# Machine-learning estimates for real and hypothetical materials (not simulated directly)

When glassy HfO₂-ZrO₂-BaO (molar ratio 52:32:16) is calculated with ML-r2SCAN+rVV10 (remark: a learned potential made the glass), the formation energy is -3.7 eV/atom.
We ran ML-r2SCAN+rVV10 on glassy B₀.₃₈N₀.₁₁H₀.₅₁ (mass density 1.890 g cm⁻³) (remark: a learned potential made the glass) and found that its formation energy is -0.2 eV/atom.
We ran ML-r2SCAN+rVV10 on glassy La₂O₃-Al₂O₃ (molar ratio 68:32) (remark: a learned potential made the glass) and found that its formation energy is -3.6 eV/atom.
When glassy B₂O₃-SiO₂ (molar ratio 37.9:62.1) is calculated with ML-r2SCAN+rVV10 (remark: a learned potential made the glass), the formation energy is -2.7 eV/atom.
We ran ML-r2SCAN+rVV10 on glassy Te₀.₅₃P₀.₄₇O₁.₀₅N₀.₇₉ (remark: a learned potential made the glass) and found that its formation energy is -1.2 eV/atom.
When glassy MgO-Al₂O₃-SiO₂ (molar ratio 58.4:24.2:17.4) is calculated with ML-r2SCAN+rVV10 (remark: a learned potential made the glass), the formation energy is -3.1 eV/atom.
When glassy Zr₀.₄₁Al₀.₃Si₀.₂₉O₀.₉₈N₀.₅₈ is calculated with ML-r2SCAN+rVV10 (remark: a learned potential made the glass), the formation energy is -2.6 eV/atom.
When glassy Ge₄₅Se₂₂In₂₂Sn₁₁ is calculated with ML-r2SCAN+rVV10 (remark: a learned potential made the glass), the formation energy is -0.1 eV/atom.
When glassy N₁₅Si₈₅ (mass density 2.382 g cm⁻³) is calculated with ML-r2SCAN+rVV10 (remark: a learned potential made the glass), the formation energy is 0.0 eV/atom.
We ran ML-r2SCAN+rVV10 on glassy B₇₁Si₂₉ (mass density 2.351 g cm⁻³) (remark: a learned potential made the glass) and found that its formation energy is 0.3 eV/atom.
When glassy Si₀.₅₉B₀.₄₁O₁.₅₉N₀.₁₄ is calculated with ML-r2SCAN+rVV10 (remark: a learned potential made the glass), the formation energy is -2.6 eV/atom.
We ran ML-r2SCAN+rVV10 on amorphous Ni73La27 oxide (remark: a learned potential made the glass) and found that its formation energy is -2.1 eV/atom.
When amorphous Sb36As7Se34Te23 is calculated with ML-r2SCAN+rVV10 (remark: a learned potential made the glass), the formation energy is -0.1 eV/atom.
When amorphous Mn4Te85Se11 is calculated with ML-r2SCAN+rVV10 (remark: a learned potential made the glass), the formation energy is 0.1 eV/atom.
When amorphous La59Ti41 is calculated with ML-r2SCAN (remark: a learned potential made the glass), the formation energy is 0.2 eV/atom.
We ran ML-r2SCAN+rVV10 on glassy Nb₀.₈₇Al₀.₁₃O₀.₉₅N₀.₉₅ (remark: a learned potential made the glass) and found that its formation energy is -2.0 eV/atom.
We ran ML-r2SCAN+rVV10 on amorphous Al65Ba22Ti9La4 oxide (remark: a learned potential made the glass) and found that its formation energy is -3.3 eV/atom.
When glassy SiO₂-Al₂O₃-ZnO (molar ratio 72:24.2:3.7) is calculated with ML-r2SCAN+rVV10 (remark: a learned potential made the glass), the formation energy is -3.0 eV/atom.
When glassy Si₀.₅Al₀.₃₃Y₀.₁₇O₁.₅₅N₀.₁₃ is calculated with ML-r2SCAN+rVV10 (remark: a learned potential made the glass), the formation energy is -3.0 eV/atom.
When glassy La₂O₃-SiO₂-MgO-ZrO₂ (molar ratio 24.2:39.8:26.1:9.9) is calculated with ML-r2SCAN+rVV10 (remark: a learned potential made the glass), the formation energy is -3.4 eV/atom.
When amorphous La75Ba21Hf4 oxide is calculated with ML-r2SCAN+rVV10 (remark: a learned potential made the glass), the formation energy is -3.5 eV/atom.
When glassy Al₀.₅₄Si₀.₄₆O₀.₉₂N₀.₅₄ is calculated with ML-r2SCAN+rVV10 (remark: a learned potential made the glass), the formation energy is -2.3 eV/atom.
When glassy Se₃₈Te₂₇Zn₂₅Si₁₀ is calculated with ML-r2SCAN+rVV10 (remark: a learned potential made the glass), the formation energy is -0.3 eV/atom.
When glassy Al₀.₉₁Sc₀.₀₉O₀.₉₆N₀.₃₆ is calculated with ML-r2SCAN+rVV10 (remark: a learned potential made the glass), the formation energy is -2.7 eV/atom.
We ran ML-r2SCAN+rVV10 on amorphous Zr60Mg27Sr13 oxynitride with 80% N (remark: a learned potential made the glass) and found that its formation energy is -1.9 eV/atom.
We ran ML-r2SCAN on amorphous Co45Ir28B27 (remark: a learned potential made the glass) and found that its formation energy is 0.0 eV/atom.
We ran ML-r2SCAN+rVV10 on glassy SiO₂-CaO-Al₂O₃ (molar ratio 72.4:25.5:2) (remark: a learned potential made the glass) and found that its formation energy is -3.1 eV/atom.
When amorphous Ni74Mg26 oxynitride with 62% N is calculated with ML-r2SCAN+rVV10 (remark: a learned potential made the glass), the formation energy is -0.6 eV/atom.
We ran ML-r2SCAN+rVV10 on amorphous N50La35Zr9Si6 oxide (remark: a learned potential made the glass) and found that its formation energy is -2.6 eV/atom.
We ran ML-r2SCAN+rVV10 on amorphous B24N31H24Si21 at 2.616 g/cm³ (remark: a learned potential made the glass) and found that its formation energy is -0.5 eV/atom.
When glassy Te₉₅S₃As₂ is calculated with ML-r2SCAN+rVV10 (remark: a learned potential made the glass), the formation energy is 0.1 eV/atom.
When glassy SiO₂-B₂O₃-SrO (molar ratio 86:7.5:6.5) is calculated with ML-r2SCAN+rVV10 (remark: a learned potential made the glass), the formation energy is -2.9 eV/atom.